README: all listed values are machine-learned estimates of what the stated method would give and should not be cited as calculations or measurements. Some random noise has been added.

Here the incremental interstitial binding energy for the defect in diamond-cubic Ge (Fd-3m) made by adding a single Ta interstitial to a dopant-vacancy complex of composition MgV (remark: all defects neutral) is given by surrogate hybrid DFT (HSE06) as 2.5 eV.
The binding energy of the complex (energy cost of separating the pair) for neutral pair from neutral constituents for a substitutional La impurity at the Si site neighboring S at an interstitial site in zinc blende Si₀.₅Ge₀.₅ (compositionally ordered alloy), according to surrogate hybrid DFT (HSE06), is 1.8 eV.
For the Sb-on-Ge substitution at the interface of La5Si3 on Ge(001) (remark: an idealized interface), surrogate DFT (r2SCAN) gives the bulk-to-interface segregation energy as -1.40 eV.
Next is the Fe interstitial where Ti2Pd3 meets Si(001) (remark: an idealized interface), where surrogate DFT (r2SCAN) puts the interface segregation energy (lowest-energy interface site minus semiconductor bulk site) at -2.1 eV.
If surrogate DFT (r2SCAN) is used for interstitial Li at the interface of Si(001) with an overlayer of amorphous CaO (remark: an idealized interface; a learned potential made the glass), the resulting dopant segregation energy (positive if the dopant prefers the semiconductor interior to every interface site) is -1.2 eV.
For the Ni(111)/ZnTiO3(0001) (ilmenite structure) stack with 6.0e14 atoms/cm² of H between the layers (remark: not checked against measurements), the surrogate DFT (r2SCAN) relaxed separation work (lower of the values for leaving the impurity on the film or on the substrate) is 0.6 J/m².
For the segregation energy (energy change on moving the dopant from inside the semiconductor to its most stable interface site) for the Bi_Si substitutional defect at the interface that Si(111) forms with NbPt2 (remark: an idealized interface), the surrogate DFT (r2SCAN) value is -1.1 eV.
If you need the relaxed work of separation (impurity left on the energetically preferred surface) for an overlayer of K(110) on TiN(110) (rock salt structure) with 2/3 ML of B at the buried interface (remark: not checked against measurements), surrogate DFT (r2SCAN) gives about 0.6 J/m².
System: RuAl(110) in contact with NiGe(011) (MnP structure) across an interface containing an amount of H equivalent to 0.86 ML (remark: this method has passed no lab check, and failed one on pairs that react); functional: surrogate r2SCAN+rVV10; impurity-modified work of separation: about 1.8 J/m².
